Machine-learning estimates, not calculations

Compound  Theory  Remark  W_sep [J/m2]
6H silicon carbide (0001)A/hexagonal Ba4Ta2O9(0001) interface  estimated r²SCAN+rVV10  -  0.87
cubic rubidium auride oxide (110)/tetragonal zinc tin phosphide (110) interface  estimated r²SCAN+rVV10  -  0.87
hexagonal chromium aluminum carbide (0001)/orthorhombic Hf3AlN(001) interface  estimated r²SCAN+rVV10  -  4.23
B-type pentoxide-type niobium pentoxide (110)–potassium(110) interface  estimated r²SCAN+rVV10  this method failed a lab check: a work of adhesion's change between two substrates  1.35
hexagonal magnesium(0001)/cubic rubidium sulfide (111) interface  estimated r²SCAN+rVV10  this method failed a lab check: work of separation  0.22
hexagonal close-packed lutetium(10-10)/orthorhombic Y4C5(110) interface  estimated r²SCAN+rVV10  -  2.38
1T-PtTe2(0001)/orthorhombic germanium monosulfide (100) interface  estimated r²SCAN+rVV10  this method failed a lab check: work of separation  0.35
tetragonal Nb3Si2(110)/C15 PrPt2(111) interface  estimated r²SCAN+rVV10  -  3.77